Estimates for ideal, clean interfaces

[ML-predicted r²SCAN+rVV10] P63/mmc Zr2InN(0001) on Cmc21 Si2N2O(100) (remark: this method failed a lab check: work of separation): work of separation = 3.8 J/m²
[ML-predicted r²SCAN+rVV10] P4/mmm MnPd(110) on P-4m2 AlInP2(100) [zincblende (110)] (remark: this method failed a lab check: work of separation): work of separation = 1.9 J/m²
[ML-predicted r²SCAN+rVV10] P63/mmc Zr2InN(10-10) on R-3m PtCoO2(01-12): work of separation = 2.3 J/m²
[ML-predicted r²SCAN+rVV10] hexagonal Ti3Se4(10-10) covered by L12 ScRh3(100): work of separation = 2.6 J/m²
[ML-predicted r²SCAN+rVV10] cubic BaO(100) covered by rhombohedral Ni3Se2(10-11) (remark: this method failed a lab check: work of separation): work of separation = 0.5 J/m²
[ML-predicted r²SCAN+rVV10] cubic RbH(100) covered by cubic LaRu2(100) (remark: this method failed a lab check: work of separation): work of separation = 1 J/m²
[ML-predicted r²SCAN+rVV10] L12 VRh3(111) covered by orthorhombic ScGe(010): work of separation = 3.3 J/m²
[ML-predicted r²SCAN+rVV10] Al3Sc(111) on Hf-ended HfB2(0001) (aluminium diboride structure) (remark: this method has passed no lab check, and failed one on pairs that react): work of separation = 3.6 J/m²
[ML-predicted r²SCAN+rVV10] cubic CaO(100) covered by defect chalcopyrite ZnIn2Te4(100): work of separation = 0.3 J/m²
[ML-predicted r²SCAN+rVV10] tetragonal FePt(101) covered by rhombohedral Ti5Al2C3(0001): work of separation = 4.7 J/m²
[ML-predicted r²SCAN+rVV10] trigonal Hf2N2S(0001) covered by tetragonal K2UO4(001): work of separation = 0.4 J/m²
[ML-predicted r²SCAN+rVV10] hexagonal close-packed Lu(10-10) covered by bcc Cr(110): work of separation = 3.3 J/m²